Approximate values from a learned model for known or invented materials

When antisite hafnium on the calcium sublattice ($\mathrm{Hf_{Ca}}$) in calcium hafnium oxide (Ca$_2$Hf$_3$O$_8$) in C2/m, monoclinic (in the growth that favours it most) is calculated with ML-r²SCAN with HSE06 band edges (remark: further charges may be stable), the formation energy for E$_F$ in the middle of the band gap is -2.35 eV.